Estimates for ideal, clean interfaces

We ran ML-predicted r²SCAN+rVV10 on Fm-3m LaMg3(111) on P63/mmc Ti(10-10) and found that its work of separation is 2.76 J/m².

When P213 FeSi(100) on Fm-3m CaSe(100) is calculated with ML-predicted r²SCAN+rVV10, the work of separation is 1.67 J/m².